Estimates from a network trained on simulations (not simulated directly)

Formula; Theory; Remark; Ideal work of separation (W_sep) [J m-2]
In(001)/Cs2PtCl6(100) interface; ML-r²SCAN+rVV10; this method failed a lab check; 0.12